EuTa2Al2Fe4Ge4 (P4/mmm), Fe and Ge on each other's sites, charge: 0 | ML-DFT (r2SCAN) | energy to exchange two nearby atoms 1.55 eV